Estimated by a model fitted to DFT

Ti3SiC2(0001) (P6_3/mmc) on top of ZrW2(111) (Fd-3m) was studied in ML-estimated r2SCAN+rVV10, where its interface separation energy equals 5.5 J m-2.
Within ML-estimated r2SCAN+rVV10, In(110) (I4/mmm) on top of CdSe(11-20) (P6_3mc) (remark: this method failed a lab check: work of separation) is found to have an interface separation energy of 0.47 J m-2.
Within ML-estimated r2SCAN+rVV10, Ima2 Ba2In2O5(100) on Pbcn Rh2S3(100) is found to have an interface separation energy of 1.71 J m-2.
CdSnP2(100) (I-42d) on top of CdS(100) (F-43m) was studied in ML-estimated r2SCAN+rVV10, where its interface separation energy equals 1.79 J m-2.
Within ML-estimated r2SCAN+rVV10, Pd2Si(10-10) (P-62m) on top of TmAu(110) (Pm-3m) is found to have an interface separation energy of 2.92 J m-2.
Im-3m Nb(110) on Fddd RuGa2(001) was studied in ML-estimated r2SCAN+rVV10 (remark: this method failed a lab check: work of separation), where its interface separation energy equals 4.17 J m-2.
Pm-3m Sr3SnO(100) on Pnma SrCaSi(001) was studied in ML-estimated r2SCAN+rVV10 (remark: this method failed a lab check: work of separation), where its interface separation energy equals 1.04 J m-2.
Within ML-estimated r2SCAN+rVV10, Cmcm NiB(010) on P2/c LuTaO4(010) (remark: this method failed a lab check: work of separation) is found to have an interface separation energy of 0.52 J m-2.